# Output of a DFT surrogate

Task: estimate the ML-r²SCAN result for amorphous Ni45Ta55 (remark: a learned potential made the glass).
Answer: volumetric mass density 14.30 g/cm3

Task: estimate the ML-HSE06 result for monoclinic Ba₈Sr₄Zr₂GeO₁₈ (C2, no. 5).
Answer: electronic contribution to the dielectric constant 3.58